These calculated values have been blurred a little, so none is exact

approximate HSE06 gives Sr on Hf's site next to Sr on Hf's site in HfO2 [Pca21] a binding energy of the complex for Sr_Hf⁻ + Sr_Hf⁰ → (Sr_Hf–Sr_Hf)⁻ (energy released on pairing) of 1.1 eV.